MoCrNa2O4 in P2/m, #10 / ML-HSE06 / optical dielectric constant 4.32
MnSnP2O8 in P-1, #2 / ML-HSE06 / optical dielectric constant 2.88
BeAg2SiS4 in I-42m, #121 / ML-r2SCAN / electronic part of the relative permittivity at the r²SCAN level 5.79
ordered Zn1.5Cd0.5PtSO3 in Imma, #74 / ML-HSE06 / optical dielectric constant 5.43
Mg5SrSb4 in P-3m1, #164 / ML-r²SCAN and r²SCAN+rVV10 / optical dielectric constant 9.9
Ag2MnMoO6 in R3 / ML-HSE06 / optical dielectric constant 6.92
W2Fe3TlCa3O14 in R3m, #160 / ML-HSE06 / optical dielectric constant 5.18
Cu2InGaTe4 in I-4 / ML-HSEsol / optical dielectric constant 9.9
CuAsS3 in R-3, #148 / ML-HSE06 / optical dielectric constant 9.7
ZnAg2P2O7 in P4_2/mnm, #136 / ML-r2SCAN / optical dielectric constant 3.07
Al2Te2Se in I41md / ML-r²SCAN and r²SCAN+rVV10 / optical dielectric constant 5.45
TiGaYO5 in Pbam, #55 / ML-HSE06 / optical dielectric constant 4.17
mullite-type Mn2BiO5 / ML-r²SCAN+U and HSE06 / optical dielectric constant 6.41
NbTa3Ba3O12F2 in P4_2, #77 / ML-HSE06 / optical dielectric constant 4.08
Sr2CaGa2P4 in C2/m / ML-r2SCAN / optical dielectric constant 9.0
K2C6O4Br2·2H2O in P2_1/c, #14 / ML-HSE06 / optical dielectric constant 3.03
RbNaCoMnSe3 in P21/c / ML-r2SCAN / optical dielectric constant 5.28
Zn8Te6SeS in Pmm2 / ML-HSE06 / optical dielectric constant 6.98
ordered SrCd0.4Hg0.6O2 in Pmma, #51 / ML-HSE06 / optical dielectric constant 4.05
Sm2O2Te in P-3m1 / ML-r2SCAN / optical dielectric constant 6.03
TiCuRb3F9 in P6_322, #182 / ML-r2SCAN / optical dielectric constant 2.31
LuSrHO2 in P3_1, #144 / ML-r2SCAN / electronic part of the relative permittivity at the r²SCAN level 3.87
Cr2Zr2GeTe3O15 in Pc, #7 / ML-r2SCAN / optical dielectric constant 4.72
VNbLaO6 in C2, #5 / ML-HSE06 / optical dielectric constant 4.49